At the ML-DFT-r2SCAN level, a pair of Hf_Sn and Sn_Hf antisite defects in HfSnO4 (hafnium tin oxide) (I41md, #109) (charge: 0) shows an antisite pair formation energy (nearby sites) of -0.1 eV.
At the ML-DFT-r2SCAN level, a pair of Ca_C and C_Ca antisite defects in Ca2Mn2C3 (calcium manganese carbide) (C2/m, #12) (charge: 0) shows an antisite pair formation energy (nearby sites) of 4.8 eV.
At the ML-DFT-r2SCAN level, a pair of Co_Fe and Fe_Co antisite defects in CoFe2S4 (cobalt iron sulfide) (Fd-3m, #227) (charge: 0) shows an antisite pair formation energy (nearby sites) of 0.1 eV.
At the ML-DFT-r2SCAN level, Zn and Sn on each other's sites in BaZnSn (P63mc) (charge: 0) shows an antisite pair formation energy (nearby sites) of 0.9 eV.